At the ML-r2SCAN meta-GGA level, Rb4Al3Sb2Te2I3 (I-4m2, tetragonal) shows an electronic contribution to the dielectric constant from r2SCAN of 5.06. According to ML-r2SCAN with HSE06 band edges, a Pt3Si contact on CdTe(001) (remark: this method failed a lab check) has an n-SBH of 0.49 eV. At the ML-r2SCAN+rVV10 with HSE06 band edges level, an Y3Ge5(011)/RuAs2(101) Schottky contact, fit 2 (remark: this method failed a lab check) shows an n-SBH of 0.45 eV. According to ML-r2SCAN meta-GGA, the (211) surface of TiAgAl2 (P4/mmm) has a surface energy per unit area of 1.71 J/m². According to ML-r2SCAN+rVV10, amorphous Sb52Si9Te39 (remark: a learned potential made the glass) has a formation energy relative to the pure elements of 0.06 eV per atom. At the ML-r2SCAN meta-GGA level, KCuP (P4/nmm, tetragonal) shows a shear modulus G of 14.0 GPa. At the ML-r2SCAN+rVV10 level, V(110) on wurtzite-structured ZnO(11−20) (remark: this method failed a lab check) shows a reversible work per unit area to separate the interface into two free surfaces of 3.03 J/m². According to ML-r2SCAN meta-GGA, the a-SiO2/a-HfO2 interface with Ra–In oxide interlayer (cation ratio 75:25) (remark: a learned potential made the glass; this method failed a lab check; the HfO2 is largely crystalline) has a Vth change of -1.015 V. According to ML-r2SCAN meta-GGA, ErYO2(O2) (P2, monoclinic) has a shear modulus G of 67 GPa. According to ML-r2SCAN meta-GGA, silicon titanium oxide glass (Ti/(Si+Ti) = 0.13) (remark: a learned potential made the glass) has a predicted band gap Eg including band-tail states of 4.00 eV. At the ML-r2SCAN meta-GGA level, K4ZrO4 (P-1, triclinic) shows a formation enthalpy of -2.25 eV per atom. According to ML-r2SCAN+U, CaZnMn(AsO4)2(OH)·H2O (P1, triclinic) has a predicted band-gap energy of 1.85 eV. According to ML-r2SCAN meta-GGA, BaZrZnP4OsO16 (P31m, trigonal) has a shear modulus G of 37.6 GPa. According to ML-r2SCAN+rVV10, the (13-1) facet of YBi21Sb3Se7O16 (C2, monoclinic) has a WF of 3.79 eV. According to ML-r2SCAN+U, RaFeSi4O10 (P21212, orthorhombic) (remark: without LO-TO splitting) has a highest Γ-point phonon frequency of 1187 cm^-1. According to ML-r2SCAN meta-GGA, Y5ScSb2Pt4 (Pm-3m, cubic) has an electron-phonon resistivity at 300 K of 62 μΩ-cm. At the ML-r2SCAN meta-GGA level, Ba2Ra4Al3Os2O16 (F-43m, cubic) shows a predicted band-gap energy of 0.00 eV. At the ML-r2SCAN meta-GGA level, HfP2O7 (P21/c, monoclinic) shows an εs of 6.9. At the ML-r2SCAN meta-GGA level, the (011) facet of CsNaPdBi2 (Cmcm, orthorhombic) (from the bulk band edges) shows an IP of 2.99 eV. At the ML-r2SCAN with HSE06 band edges level, a Ti3Rh5 contact on O-terminated diamond(111) (remark: this method failed a lab check) shows an n-SBH of 3.63 eV. According to ML-r2SCAN meta-GGA, amorphous La44Ti32Nb24 oxide (remark: a learned potential made the glass) has a total dielectric constant (electronic + ionic) of 24.2. According to ML-r2SCAN meta-GGA, Sc4AsNS2 (P2/m, monoclinic) has a Drude plasma energy ħΩ_p of 3.65 eV. According to ML-HSE06+D3, TlZnO(OH)2F (P21) has a predicted band-gap energy of 2.39 eV. According to ML-r2SCAN meta-GGA, a neutral missing oxygen atom in BaSnIr2O6 (C2/c, monoclinic) (O-rich) has a formation enthalpy of 2.93 eV. According to ML-r2SCAN+U, Cr2O2F3 (P-1, triclinic) has an effective mass of electrons of 3.1 mₑ. At the ML-HSE06 hybrid DFT level, aluminum replacing tin in Ag2SnTeSe2 (Cmc21, orthorhombic) (remark: further charges may be stable) shows an acceptor level (0/-1) above Ev of 0.07 eV. According to ML-r2SCAN+rVV10, In3AlP4 (P-43m) has a K0 of 75 GPa. At the ML model of a dielectric-dependent hybrid + SOC level, the Bi0.5La0.5ScO3/BaTiO3 heterojunction on a (001) Ba0.5Sr0.5TiO3 substrate (remark: this method failed a lab check) shows a valence band step from BaTiO3 to La0.5Bi0.5ScO3 of 0.75 eV. According to ML-r2SCAN meta-GGA, the (010) facet of Sr3Ca2W5Br10O15 (Cc, monoclinic) has a surface energy per unit area of 0.28 J/m². According to ML-r2SCAN meta-GGA, Cu2CaIn2S5 (Cm, monoclinic) has an effective mass of electrons of 0.183 mₑ. At the ML-HSE06 + SOC level, the Ga0.5625In0.4375Sb/AlSb heterojunction on a (001) AlAs0.125Sb0.875 substrate (remark: this method failed a lab check) shows a conduction band step from In0.4375Ga0.5625Sb to AlSb of 0.55 eV. According to ML-r2SCAN+rVV10 with HSE06 band edges, Ti3C2Cl2/1L WSi2N4 (remark: this method failed a lab check) has an n-SBH of 1.90 eV.